# ML estimates (not calculations)

crystal	space group	method	static dielectric constant κ
BiGd₃Te₂S₄	R3m	ML-r²SCAN+rVV10	23.0
AgHo₃SiS₇	P6₃	ML-r2SCAN	15.8
Ca₆SiBi₂C₄	Fm-3m	ML-r2SCAN	18.4
MgSiGe2P4	Cm	ML-r²SCANh	10.8